{"formula": "Sc6InSb", "sg": "P4/mmm", "xc": "ML-DFT-r2SCAN", "interband ε2 (0.75 eV)": 35.1}
{"formula": "Ta6Hf5Rh", "sg": "Immm", "xc": "ML-DFT-r2SCAN", "interband ε2 (0.75 eV)": 63}
{"formula": "ordered NiGe0.75Sn0.25", "sg": "Pm", "xc": "ML-DFT-r2SCAN", "interband ε2 (0.75 eV)": 27.9}
{"formula": "Pt2TaB", "sg": "P6_3/mmc", "xc": "ML-DFT-r2SCAN", "interband ε2 (0.75 eV)": 28.2}
{"formula": "Ru6RhCo", "sg": "P-1", "xc": "ML-DFT-r2SCAN", "interband ε2 (0.75 eV)": 131}
{"formula": "Cd9Ag2Ba3", "sg": "Immm", "xc": "ML-DFT-r2SCAN", "interband ε2 (0.75 eV)": 53}
{"formula": "Ni2Rh5MgBa2", "sg": "P4/mbm", "xc": "ML-DFT-r2SCAN", "interband ε2 (0.75 eV)": 52}
{"formula": "Tl2NbRhIn", "sg": "I-4m2", "xc": "ML-DFT-r2SCAN", "interband ε2 (0.75 eV)": 36.3}
{"formula": "Zn2PtY6", "sg": "P-62m", "xc": "ML-DFT-r2SCAN", "interband ε2 (0.75 eV)": 43.2}
{"formula": "Pd7AgSr2", "sg": "P2_1", "xc": "ML-DFT-r2SCAN", "interband ε2 (0.75 eV)": 38.6}
{"formula": "Au3GaSn3", "sg": "R-3", "xc": "ML-DFT-r2SCAN", "interband ε2 (0.75 eV)": 92}
{"formula": "Mg2CuGa", "sg": "P21/m", "xc": "ML-DFT-r2SCAN", "interband ε2 (0.75 eV)": 46.7}